amorphous S29Si24Te35Se12
functional: an ML model of a learned potential
mass per unit volume: 3.37 g/cm^3

Sr0.5Ba0.5HfO3/Pb0.5Sr0.5TiO3 interface on LaScO3(001)
functional: an ML model of a dielectric-dependent hybrid + SOC
remark: this method failed a lab check
valence band offset (Ba0.5Sr0.5HfO3 relative to Sr0.5Pb0.5TiO3): -1.38 eV